| Crystal | Theory | Remark | Formation energy [eV/atom] |
|---|---|---|---|
| amorphous Si93Mg7 oxynitride with 22% N | ML-r²SCAN | a learned potential made the glass | -2.42 |